Sr2CuO2Cl in R-3m, oxygen antisite on the chlorine site
functional: ML-HSE06
remark: further charges may be stable
(−/0) CTL above the VBM: 1.01 eV

Y2NbO5 in P2_12_12_1
functional: ML-r²SCAN
ΔH_f: -3.49 eV/atom

RbSr(SiO3)F in P-6m2, (0001) slab
functional: ML-r²SCAN
γ_surf: 0.53 J/m^2

ZrGe2/InAs(001)
functional: ML-r²SCAN
energy per unit interface area: 0.01 J/m^2